Estimated by a model fitted to DFT

S on C's site next to interstitial F in diamond was studied in ML-estimated HSE06, where its binding energy (positive if they attract) (S_C(0) + F_i(-1) → S_C–F_i(-1)) equals 1.03 eV.
Within ML-predicted HSE06, the Cd interstitial, q = +2 in Sc2O3 (bixbyite) is found to have a diffusion barrier of 1.3 eV.